Machine-learning estimates for possibly hypothetical materials.

Crystal & Functional & Remark & ΔE_form [eV atom⁻¹] \\
\hline
amorphous W60Te28S12 & ML-r2SCAN+rVV10 & a learned potential made the glass & 0.16 \\
amorphous Al44Hf32Si24 oxynitride with 27% N & ML-r2SCAN+rVV10 & a learned potential made the glass & -2.74 \\
amorphous Ta-Nb-La-O (cation ratio Ta:Nb:La = 59:34:7) & ML-r2SCAN+rVV10 & a learned potential made the glass & -3.02 \\
amorphous W-B-Na-O (cation ratio W:B:Na = 56:29:15) & ML-r2SCAN+rVV10 & a learned potential made the glass & -2.31 \\
amorphous bismuth-germanium-tellurium-selenium (5 at.% Bi, 10 at.% Ge, 64 at.% Te and 21 at.% Se) & ML-r2SCAN+rVV10 & a learned potential made the glass & 0.02 \\
amorphous S83Na17 oxide & ML-r2SCAN+rVV10 & a learned potential made the glass & -1.78 \\
amorphous Si₂₀.₄Nb₁₃.₆O₄₈.₂N₁₇.₈ & ML-r2SCAN+rVV10 & a learned potential made the glass & -2.34 \\
amorphous Si-Li-B-O (cation ratio Si:Li:B = 66:22:12) & ML-r2SCAN+rVV10 & a learned potential made the glass & -2.85 \\
amorphous cobalt-silicon-boron (38 at.% Co, 12 at.% Si and 50 at.% B) & ML-r2SCAN meta-GGA & a learned potential made the glass & -0.04 \\
amorphous Zr60Si29Ta11 oxide & ML-r2SCAN+rVV10 & a learned potential made the glass & -3.36 \\
amorphous Ta-Hf-Si-O (cation ratio Ta:Hf:Si = 43:34:23) & ML-r2SCAN+rVV10 & a learned potential made the glass & -3.21 \\
amorphous Hf-La-Al-Ta-O (cation ratio Hf:La:Al:Ta = 51:21:20:8) & ML-r2SCAN+rVV10 & a learned potential made the glass & -3.62 \\
amorphous Sn-Al-Zn-O (cation ratio Sn:Al:Zn = 65:28:7) & ML-r2SCAN+rVV10 & a learned potential made the glass & -2.09 \\
iron-phosphorus glass (94 at.% Fe and 6 at.% P) & ML-r2SCAN meta-GGA & a learned potential made the glass & 0.05 \\
amorphous Nb/Pb-doped TiO₂ (12 cation % Nb and 5 cation % Pb) & ML-r2SCAN+rVV10 & a learned potential made the glass & -3.18 \\
amorphous Lu-La-Ti-O (cation ratio Lu:La:Ti = 65:20:15) & ML-r2SCAN+rVV10 & a learned potential made the glass & -3.70 \\
amorphous Li-Mg-O (cation ratio Li:Mg = 63:37) & ML-r2SCAN+rVV10 & a learned potential made the glass & -2.42 \\
amorphous Hf57Al37Mo6 oxide & ML-r2SCAN+rVV10 & a learned potential made the glass & -3.45 \\
amorphous As26Ga24Se50 & ML-r2SCAN+rVV10 & a learned potential made the glass & -0.33 \\
amorphous Hf-K-Sc-O (cation ratio Hf:K:Sc = 52:40:8) & ML-r2SCAN+rVV10 & a learned potential made the glass & -3.30 \\
amorphous Sn-Ti-Zn-O (cation ratio Sn:Ti:Zn = 52:37:11) & ML-r2SCAN+rVV10 & a learned potential made the glass & -2.34 \\
amorphous Si68Sn18Fe14 oxide & ML-r2SCAN+rVV10 & a learned potential made the glass & -2.61 \\
amorphous Co43B34Si23 & ML-r2SCAN meta-GGA & a learned potential made the glass & -0.11 \\
amorphous tantalum-hydrogen (81 at.% Ta and 19 at.% H, ρ = 2.146 g/cm³) & ML-r2SCAN+rVV10 & a learned potential made the glass & 0.17 \\